Approximate values: calculated results with some random noise added.

At the approximate DFT-HSE06 level, the energy for In-site substitution in the In₀.₅Al₀.₅As interior with respect to the main interfacial site for a substitutional Sn impurity (Al or In site) at the In₀.₅Al₀.₅As/InP(001) interface (1.43×10¹⁴ per cm²) is about -0.01 eV.
Here the energy for Ga-site substitution in the In₀.₅Ga₀.₅P interior with respect to the main interfacial site for a substitutional Sn impurity (Ga or In site) at the In₀.₅Ga₀.₅P/GaAs(001) interface (1.56×10¹⁴ per cm²) is given by approximate DFT-HSE06 as about 0.1 eV.
The approximate DFT-r2SCAN ΔE vs. main interface site (Ga site, GaAs atomic layer 4) for a substitutional Mg impurity (Al or Ga site) at the Al₀.₅Ga₀.₅As/GaAs(001) interface (1.56×10¹⁴ per cm²) is about 0.02 eV.
Question: For H_i at the AlAs/GaAs(001) heterointerface (1.56×10¹⁴ per cm²) (remark: a nearly equal site gives another shift), what is the energy of the interstitial configuration in the interior of the AlAs layer, measured from the primary interface site in approximate DFT-r2SCAN? Answer: 0.02 eV.
Entry for a substitutional Zn impurity (Al or Ga site) at the Al₀.₂₅Ga₀.₇₅N/GaN(0001) interface (2.85×10¹⁴ per cm²): approximate DFT-HSE06 energy for Al-site substitution in the Al₀.₂₅Ga₀.₇₅N interior with respect to the main interfacial site = 0.0 eV.
The table lists the approximate DFT-r2SCAN energy difference ΔE (Si site in the 2nd Si₀.₅Ge₀.₅ atomic plane minus main interfacial site) for Si₀.₅Ge₀.₅ on (001) Si with Al substitution for either Ge or Si at the interface (1.69×10¹⁴ per cm²) (remark: the alloy is an ordered stand-in) as -0.02 eV.
Within approximate DFT-r2SCAN, the energy difference ΔE (Si site in the 2nd Si₀.₅Ge₀.₅ atomic plane minus main interfacial site) for Si₀.₅Ge₀.₅ on (111) Si with Ga substitution for either Ge or Si at the interface (1.95×10¹⁴ per cm²) (remark: the alloy is an ordered stand-in) comes to 0.00 eV.
Approximate DFT-r2SCAN predicts the relative energy for Ga-site substitution in the 5th GaN atomic layer (main interface site taken as zero) for Fe in place of Al or Ga at the interface of Al0.25Ga0.75N on GaN(0001) (2.85×10¹⁴ per cm²) to be about 0.0 eV.
Estimated energy for In-site substitution in the In₀.₅Ga₀.₅P interior with respect to the main interfacial site for Zn_Al, Zn_Ga or Zn_In at the In₀.₅Al₀.₅P/In₀.₅Ga₀.₅P(001) interface (1.55×10¹⁴ per cm²) (approximate DFT-r2SCAN): -0.01 eV.
For Be in place of Ge or Si at the interface of Si0.5Ge0.5 on Ge(001) (1.55×10¹⁴ per cm²) (remark: the alloy is an ordered stand-in), the dopant energy on the Ge lattice site in the third Ge atomic layer from the interface, relative to the primary interface site at the approximate DFT-HSE06 level of theory is about 0.0 eV.
Checked the approximate DFT-HSE06 relative energy E_rel at the nitrogen site in the 1st atomic plane of In₀.₂₅Ga₀.₇₅N (main interface site taken as zero) for Sb in place of N at the interface of In0.25Ga0.75N on GaN(0001) (2.85×10¹⁴ per cm²) and got about -0.02 eV.
Going by approximate DFT-HSE06, the energy of the interstitial configuration in the interior of the GaAs layer, measured from the primary interface site for Cu_i at the Al₀.₂₅Ga₀.₇₅As/GaAs(001) heterointerface (1.56×10¹⁴ per cm²) should be about 0.06 eV.
The ΔE vs. main interface site (Ga site, GaAs atomic layer 4) that approximate DFT-HSE06 assigns to a substitutional Be impurity (Al or Ga site) at the AlAs/GaAs(001) interface (1.56×10¹⁴ per cm²) is about -0.1 eV.
According to approximate DFT-r2SCAN, the ΔE (replacing Si in Si₀.₇₅Ge₀.₂₅ atomic layer 6, with respect to the main interface site) for Te in place of Ge or Si at the interface of Si on Si0.75Ge0.25(001) (1.66×10¹⁴ per cm²) (remark: the alloy is an ordered stand-in) equals 0.04 eV.
The predicted energy difference ΔE (substitutional site in the 2nd Si atomic plane minus main interfacial site) for an interfacial Se_Ge or Se_Si defect in the Ge/Si(111) heterostructure (1.95×10¹⁴ per cm²), using approximate DFT-HSE06, is 0.0 eV.
With exchange and correlation described by approximate DFT-r2SCAN, the energy for Ga-site substitution in the GaN interior with respect to the main interfacial site for a substitutional Fe impurity (Al or Ga site) at the AlN/GaN(0001) interface (2.85×10¹⁴ per cm²) is about 0.06 eV.
